Estimated by a model fitted to DFT

Within estimated r2SCAN+rVV10, Pnma SnS(100) on R-3m Sr2NI(10-14) is found to have a work of separation of 0.68 J m⁻². the cubic CoAl(110)/orthorhombic Na2S5(110) interface was studied in estimated r2SCAN+rVV10 (remark: this method failed a lab check: work of separation), where its work of separation equals 2.02 J m⁻². Within estimated r2SCAN+rVV10, the orthorhombic Co2Si(101)/rhombohedral Bi2Te2S(0001) interface (remark: this method failed a lab check: work of separation) is found to have a work of separation of 1.43 J m⁻². Within estimated r2SCAN+rVV10, the rhombohedral BiAlO3(11-20)/antifluorite Mg2Si(110) interface is found to have a work of separation of 2.07 J m⁻².